Neural-network predictions for real and hypothetical materials.

- ordered Mg₀.₂₅Zn₀.₇₅AlBO₄ (space group Pm, monoclinic): ML-DFT (r2SCAN) high-frequency dielectric constant 3.1
- EuSi2 on diamond(001): ML-DFT (r2SCAN) areal energy density of the interface 3.9 J/m^2